Estimates, from a fitted model

For each compound: ML-estimated modulus of compression [gigapascals]; ML-estimated total thermal conductivity [W m⁻¹ K⁻¹]; ML-estimated formation enthalpy per atom [eV/atom]; ML-estimated coefficient of linear thermal expansion [10⁻⁶/K]; ML-estimated average atomic volume [Å³]
Fe0.9Mn0.1 | 140, 35.7, 0.00, 12.3, 12.0
Na$_2$RhS$_3$ | 54, 2.53, -0.94, 20.3, 18.6
Co₂Fe₁₀Sm | 130, 17.3, -0.04, 10.2, 13.3
K9Zn2O7 | 38, 1.96, -1.49, 24.7, 19.5
Ca$_2$CoTe$_2$Cl$_2$O$_{14}$ | 43, 1.67, -1.35, 20.3, 14.3
MgC0.6Pd0.4O3 | 120, 5.2, -2.03, 10.0, 10.0
Si2Te2Pd9 | 140, 17.0, -0.50, 13.4, 16.1
Mo3.14Pt1.86Si3 | 240, 12.5, -0.49, 8.9, 14.3
CaAl$_3$ | 59, 49.7, -0.28, 17.6, 21
Hg3HI4 | 15, 0.450, -0.21, 39.7, 34
V2Ga16.16Al4.04 | 80, 15.7, -0.13, 17.8, 17.1
rhombohedral Rb$_2$MgSi$_2$O$_6$ (space group R$\bar{3}$m, no. 166) | 73, 1.94, -2.94, 13.3, 14.3
La0.81Y0.19H3 | 68, 3.34, -0.61, 14.5, 11.0
cubic Be$_{0.2}$Cd$_{0.8}$Te (space group F$\bar{4}$3m, no. 216) | 45, 1.89, -0.47, 6.6, 31
Ba$_{2.7}$Ca$_{0.3}$MoNbO$_{8.5}$ | 79, 1.20, -2.97, 11.4, 14.8
Li2Cr3Os2Se23 | 29, 1.13, -0.40, 15.1, 24
S3Se | 11, 2.02, 0.00, 30.7, 26
NaMg$_4$Sb$_{12}$ | 37, 3.44, -0.24, 15.3, 29
Er$_3$Nb$_2$V$_3$I$_2$O$_{16}$ | 80, 1.71, -2.88, 8.5, 15.6
Tm$_2$Mo$_3$H$_2$Se$_2$O$_{17}$ | 66, 1.75, -2.03, 14.3, 12.8
Al$_{1.002}$Fe$_{0.0009}$Mn$_{0.0021}$HO$_2$ | 150, 11.1, -2.60, 8.7, 7.3
ZrGe | 130, 16.2, -0.92, 9.9, 18.6
hexagonal Mo$_2$Al$_2$C (space group P6$_3$/mmc, no. 194) | 170, 15.3, -0.29, 8.1, 13.4
SrMn$_2$Al$_2$ | 55, 4.13, -0.19, 16.4, 21